Estimates, from a fitted model

Update: MoCdMg2O6 ML-estimated band gap is 3.32 electron volts.
Update: K0.96Cs0.04YS2 ML-estimated band gap is 4.00 electron volts.
Update: Sb3S2 ML-estimated microhardness is 3.0 gigapascals.
Update: OsIn2H9N7 ML-estimated volume per atom is 10.12 Å³.